formula  symmetry  system  functional  migration energy ΔE_m [eV]
Au1 W2  I4/mcm  W vacancy hopping, path: the easiest  ML-r2SCAN on a learned potential's paths  2.11
Ba2 N3 Pa1  C2/m  Ba diffusing interstitially, ion charge: 3, path: the easiest  ML-r2SCAN on a learned potential's paths  0.53
Ca4 Mg5 N12 Nb2 Si2  P1  N vacancy hopping, ion charge: -3, path: the easiest  ML-r2SCAN on a learned potential's paths  1.48
Li2W2O7  P-1  Li migration by the vacancy mechanism, charge: 1, path: the easiest  ML-r2SCAN on a learned potential's paths  0.85
CaCrO4  P21/c  Ca migration by the vacancy mechanism, charge: 2, path: the easiest  ML-HSE06 on a learned potential's paths  1.53
Mg1 O6 Ti1 Tm2  P2_1/c  Tm vacancy hopping, ion charge: 2, path: the easiest  ML-HSE06 on a learned potential's paths  3.02
Ag1 Al1 S2  I-42d  Ag vacancy hopping, ion charge: 1, path: the easiest  ML-r2SCAN on a learned potential's paths  0.48
Cd1 K1 Li1 S2  P3m1  Cd vacancy hopping, ion charge: 1, path: the easiest  ML-HSE06 on a learned potential's paths  0.93
Cu2 Ge1 Mg1 Se4  Pmn2_1  Cu vacancy hopping, ion charge: 1, path: the easiest  ML-HSE06 on a learned potential's paths  0.90
SrY2O4  Pnma  Sr migration by the vacancy mechanism, charge: 2, path: the easiest  ML-r2SCAN on a learned potential's paths  0.90
La2MgMnO6  P21/c  Mn migration by the vacancy mechanism, charge: 2, path: the easiest  ML-HSE06 on a learned potential's paths  2.97
Mg1 Se2 Zn1  Pmc2_1  Mg vacancy hopping, ion charge: 2, path: the easiest  ML-r2SCAN+rVV10 on a learned potential's paths  0.81
Sb2 Te3  R-3m  Sb vacancy hopping, ion charge: 3, path: the easiest  ML-HSE06 on a learned potential's paths  1.17
Ba1 Ge4 O9  P321  Ba vacancy hopping, ion charge: 2, path: the easiest  ML-r2SCAN on a learned potential's paths  1.16
Be2 Ge1 N2 O1  P3m1  N diffusing interstitially, ion charge: 1, path: the easiest  ML-r2SCAN on a learned potential's paths  1.14
N2 W3  R-3m  N diffusing interstitially, path: the easiest  ML-r2SCAN on a learned potential's paths  2.23
B10 Ca1 O19 Pr2  C2  Ca vacancy hopping, ion charge: 2, path: the easiest  ML-r2SCAN on a learned potential's paths  3.33
Hf7 O16 Sr2  R-3  O vacancy hopping, ion charge: -2, path: the easiest  ML-r2SCAN on a learned potential's paths  0.89
Li3 O24 W8 Zn1  P1  Zn diffusing interstitially, ion charge: 2, path: the easiest  ML-r2SCAN on a learned potential's paths  0.83
In2 S3  R-3c  S vacancy hopping, ion charge: -2, path: the easiest  ML-r2SCAN on a learned potential's paths  1.00
Sm1 Tl3  Pm-3m  Tl vacancy hopping, path: the easiest  ML-r2SCAN on a learned potential's paths  0.41
Ca4EuO(BO3)3  Cm  Ca migration by the vacancy mechanism, charge: 2, path: the easiest  ML-r2SCAN on a learned potential's paths  0.74
wurtzite-kesterite Cu2ZnGeS4  -  Zn vacancy hopping, ion charge: 1, path: the easiest  ML-HSE06 on a learned potential's paths  1.00
As4 B1 Bi3 O16 Zn3  Cm  Zn vacancy hopping, ion charge: 2, path: the easiest  ML-HSE06 on a learned potential's paths  1.30